Formula & Symmetry & Case & Functional & Remark & Result \\
\hline
Sr3Y2UP6 & C2/m & (113) surface & ML-r²SCAN & - & IP 3.99 eV \\
cubic Y$_3$Ni$_6$Al$_2$ & No. 229 & - & ML-r²SCAN+rVV10 & - & predicted bandgap 0.00 eV \\
monoclinic CrMoS$_4$Cl$_6$ & No. 8 & - & ML-r²SCAN+U+rVV10 & - & hole effective mass m$_p$* 8.1 m_e \\
Sc & Im-3m & dilute Y solute & ML-r²SCAN & - & solution energy referenced to the solute's elemental chemical potential 0.57 eV \\
orthorhombic SbAl$_5$ & No. 63 & - & ML-r²SCAN+rVV10 & - & E$_{form}$ 0.09 eV per atom \\
1L-BiOI supported on Ga(010) & - & - & ML-r²SCAN+rVV10 with HSE06 band edges & this method failed a lab check & Schottky barrier height for electrons -0.36 eV \\
tetragonal NdCr$_3$B$_2$As$_2$O$_{12}$ & No. 107 & - & ML-r²SCAN+U & - & hole effective mass m$_p$* 11.9 m_e \\
orthorhombic Mg$_5$Rh$_6$Te & No. 65 & Rh_Mg + Mg_Rh antisite pair, charge: 0 & ML-r²SCAN & - & formation energy of a close antisite pair 1.75 eV \\